Estimates, from a fitted model

For each compound: ML-estimated bulk modulus B [gigapascals]; ML-estimated atomic volume Ω [Å³]; ML-estimated formation enthalpy [eV per atom]; ML-estimated Debye temperature [K]; ML-estimated shear modulus G [GPa]
Cs9Mg2Cr6H31, 15.4 17.08 -0.22 210 10
CrO, 150 10.27 -1.94 510 63
RuVAs, 170 14.75 -0.43 350 65
Be4Te2O7(OH)2, 52 10.77 -2.00 420 36
SnO1.8Te0.2, 106 14.72 -1.76 380 53
AgK2I2.5Br0.5, 15.8 37.6 -1.28 130 7.1
YbFe2, 97 16.15 -0.09 270 43
Ce5Si3, 51 26.7 -0.72 220 29
AgSn4P3O12, 32.7 15.50 -1.94 290 22
YSr0.3Mn6.7O12, 181 10.32 -2.34 550 71
lithium aluminum disulfide, 50 19.69 -1.50 420 23
Cu3Zn5O8, 125 11.21 -1.39 390 43
Pr2Zr3Nb4C3, 126 18.09 -0.52 310 59
Sm0.94Ce0.06Te, 47.3 31.8 -1.74 190 24
Cu15Sn6GeSb2Te25, 44.2 28.3 -0.18 200 18
SiB2O5, 85 10.45 -2.87 750 68